# Learned estimates of DFT results (not simulated directly)

ML-r2SCAN predicts that Ca3Hf5Zr2N10 [P3m1] has a ΔEf of -1.88 eV per atom.
ML-PBEsol gives Ca5MnZn2GaAu11 [#10] a K0 of 83 GPa.
an ML model of a dielectric-dependent hybrid + SOC gives LaAl0.75Lu0.25O3/Ca0.5Pb0.5Sn0.5Ti0.5O3 on CaHfO3(001) (remark: this method failed a lab check) a CBM of the second layer relative to the first layer of -1.82 eV.
an ML model of a dielectric-dependent hybrid + SOC predicts that the interface of LaLuO3 with PbZrO3, (001) orientation, at the in-plane lattice constant of LaYO3 (remark: this method failed a lab check) has a VBM of the first layer relative to the second layer of -0.35 eV.
ML-r2SCAN predicts that NaBaMoN3 [P21/c] (temperature: 300) has an isotopically pure average lattice thermal conductivity at room temperature (r2SCAN, BTE) of 2.37 W/mK.
ML-r2SCAN+rVV10 predicts that Cu2HfIn [Fm-3m] has a modulus of rigidity of 60 GPa.
ML-r2SCAN+rVV10 gives the (20-21) surface of FrRbSe2 [P-62m] an E_surf of 0.29 J m-2.
ML-r2SCAN gives MnTaNbO6 [#18] a modulus of rigidity of 65 GPa.
ML-r2SCAN gives NbAl3 [#139] (remark: without LO-TO splitting) a highest-frequency Γ mode without LO–TO splitting of 374 cm-1.
ML-r2SCAN predicts that amorphous As55Sr45 oxynitride with 8% N (remark: a learned potential made the glass) has an energy of formation (E_form) of -2.38 eV per atom.
ML-r2SCAN gives PuBe15Zn2Au3 [#227] a modulus of rigidity of 114 GPa.
ML-r2SCAN gives Y3Mg4In2 [#38] a K0 of 50.3 GPa.
ML-r2SCAN predicts that Ca2Pb3O8(1 0 1) [#82] (from the bulk band edges) has an ionization potential (IP) of 6.45 eV.
ML-r2SCAN+rVV10 with HSE06 band edges predicts that 1L MoSe2 in contact with TaC(100) (remark: this method failed a lab check) has a Schottky barrier to the conduction band of 0.30 eV.
ML-r2SCAN+U predicts that Cu3Ni4PtO12 [#10] has a K0 of 197 GPa.
ML-r2SCAN+rVV10 gives the (11-20) surface of BaCaAg12Sn4 [P3m1] a WF of 4.03 eV.